Machine-learning estimates, not calculations

formula & symmetry & case & functional & remark & result \\
\hline
InGaZnO$_4$ & P2/m & zirconium-silver pair (Zr$_{\mathrm{In}}$–Ag$_{\mathrm{In}}$), an ordered alloy & ML-HSE06 hybrid DFT & shallow levels aren't counted & E(0/1-) - E$_{VBM}$ 1.08 eV \\
3C-SiC & F-43m & Ag on C's site next to B on C's site & ML-HSE06 hybrid DFT & - & binding energy E$_b$ (positive means attraction) for Ag$_{\mathrm{C}}$′ + B$_{\mathrm{C}}$′ -> (Ag$_{\mathrm{C}}$–B$_{\mathrm{C}}$)′′ 0.41 eV \\
tetragonal rutile SnO$_2$ & - & iron-chlorine pair (Fe$_{\mathrm{i}}$–Cl$_{\mathrm{i}}$) & surrogate HSE06 hybrid DFT & - & binding energy E$_b$ (positive means attraction) for neutral pair from neutral constituents 0.48 eV \\
beta-Si$_3$N$_4$ & - & sodium-carbon pair (Na$_{\mathrm{Si}}$–C$_{\mathrm{N}}$) & ML-estimated HSE06 hybrid DFT & shallow levels aren't counted & E$_{CBM}$ - E(1-/2-) 3.54 eV \\